Neural-network predictions for real and hypothetical materials

When the (110) surface of Rb3Sr2TaO6 [C2/m] is calculated with ML-r²SCAN, the surface formation energy is 0.57 J/m^2. When crystalline MoC/amorphous Al2O3, interfacial oxygen 4.5 nm⁻² is calculated with ML-r²SCAN (remark: a learned potential made the glass), the unrelaxed W_sep is 2.19 J/m^2. When F substituting for O (F_{O}) in orthorhombic La2(SeO3)3 [Pnma] (in the growth that favours it most) is calculated with ML-r2SCAN with HSE06 band edges (remark: further charges may be stable), the defect formation energy at mid-gap is 0.98 eV. We ran ML-r2SCAN+rVV10 with HSE06 band edges on a film of W(110) on polar orthorhombic hafnia-structured ZrO2(110) and found that its n-SBH is 1.67 eV. When monoclinic CoAl2GaO6 [Pm] is calculated with ML-r2SCAN+U, the bulk modulus is 214 GPa. When the monoclinic Ba9Al3S12BrCl2(100) surface [C2/c] is calculated with ML-r2SCAN+rVV10, the surface formation energy is 0.60 J/m^2. We ran ML-DD-r2SCANH with spin-orbit coupling on tetragonal Zn4CrN4S [I-4] and found that its predicted band gap is 1.94 eV. We ran ML-r²SCAN on the (150) surface of K2Se2 [Immm] and found that its VBM depth below vacuum is 3.69 eV. We ran ML-r²SCAN on a neutral Si vacancy in Li2MnSiS4 [Pmn21] (Si-rich) and found that its E_f is 5.06 eV. We ran ML-r²SCAN on a neutral O monovacancy (V_{O}) in monoclinic La2Mo3O12 [C2/c] (O-rich) and found that its E_f is 4.48 eV. We ran ML-r²SCAN on W2O3(PO4)2 [Pnma] and found that its effective mass of holes is 7.0 mₑ. When the PdSe2 monolayer/Ir(100) interface is calculated with ML-r2SCAN+rVV10 with HSE06 band edges (remark: this method failed a lab check), the n-SBH is 1.02 eV.